Machine-learning estimates, not calculations

Task: estimate the estimated r2SCAN+rVV10 result for I4/mcm W5Si3(100) on Pnma Nb2C(100).
Answer: work of separation 3.31 J/m²

Task: estimate the estimated r2SCAN+rVV10 result for Pm-3m ZrRu(100) covered by Fm-3m ThN(100).
Answer: work of separation 3.41 J/m²

Q: What does estimated r2SCAN+rVV10 give for Fm-3m NdN(100) covered by Pa-3 PdAs2(100) (remark: this method failed a lab check: work of separation)?
A: The work of separation is 1.4 J/m².

Task: estimate the estimated r2SCAN+rVV10 result for Im-3m Cs(100) on I4/mmm TiH2(112).
Answer: work of separation 0.58 J/m²